Rough figures, taken from calculations and perturbed at random

Q: What does approximate HSE06 give for In on Hf's site next to interstitial F in monoclinic HfO2 (remark: In_Hf–F_i(0) can rearrange into a lower defect; the host may rearrange around In_Hf–F_i(0); In_Hf–F_i can rearrange into a lower defect)?
A: The thermodynamic charge transition level (0/-2) from the valence band is 1.64 eV.

Q: What does approximate HSE06 give for N replacing an O atom paired with a Na atom at an interstitial site in alpha-quartz SiO2 (P3221) (remark: the host may rearrange around N_O–Na_i(-2); some electrons of N_O–Na_i(-2) may be the host's own)?
A: The thermodynamic 0/-2 level above the valence band is 7.77 eV.

Task: estimate the approximate HSE06 result for a complex of the aluminum vacancy and a hydrogen atom at an interstitial site in wurtzite AlN (P63mc).
Answer: thermodynamic charge transition level (+1/0) from the valence band 0.45 eV

Q: What does approximate HSE06 give for fluorine in place of one nitrogen atom paired with substitutional iron on the gallium sublattice in α-GaN?
A: The ε(+2/+1) referenced to the valence band edge is 0.3 eV.

Task: estimate the approximate HSE06 result for C on B's site next to O on N's site in bulk hexagonal BN.
Answer: thermodynamic -1/-2 level above the valence band 4.88 eV

Task: estimate the approximate HSE06 result for the 1NN complex of one H atom in an interstitial position with a single Si vacancy in 4H-SiC (P63mc) (remark: v_Si–H_i can rearrange into a lower defect).
Answer: energy of the -2/-3 transition above the valence band top 3.16 eV

Task: estimate the approximate HSE06 result for F on O's site next to Ti on Mg's site in rock-salt MgO.
Answer: +2/+1 level relative to the VBM 4.09 eV

Q: What does approximate HSE06 give for Hf on Al's site in θ-Al2O3 (C2/m)?
A: The (0/-1) level measured from the valence band maximum is 5.63 eV.

Task: estimate the approximate HSE06 result for N on O's site next to Ti on Ga's site in β-Ga2O3 (remark: N_O–Ti_Ga(+5) may not be converged; N_O–Ti_Ga(+4) may not be converged; the host may rearrange around N_O–Ti_Ga(+5)).
Answer: location of ε(+5/+4) above the valence band edge 0.58 eV

Task: estimate the approximate HSE06 result for the F_O-Ge_Zr complex in monoclinic ZrO2.
Answer: (+1/-1) level measured from the valence band maximum 3.33 eV